According to ML-r²SCAN+rVV10, Pb₄LiRb₂Cl₁₁ in Cmc2₁ has an estimated band gap of 3.47 eV.

According to ML-r²SCAN, WScB₄ in Immm has an estimated band gap of 0.00 eV.

According to ML-r²SCAN, K2LiAsO4 in P21/c has an estimated band gap of 4.75 eV.

At the ML-r²SCAN level, V₅La₂Sb₃ in R3̄m shows an estimated band gap of 0.00 eV.

At the ML-r²SCAN level, Al₈NiPd₂ in P1̄ shows an estimated band gap of 0.00 eV.

According to ML-r²SCAN, SrLi2PdSe4 in I-42m has an estimated band gap of 0.00 eV.

According to ML-r²SCAN, Zn₂Au₄CuY in R3̄m has an estimated band gap of 0.00 eV.

According to ML-r²SCAN, ReW₃TaHf in R3m has an estimated band gap of 0.00 eV.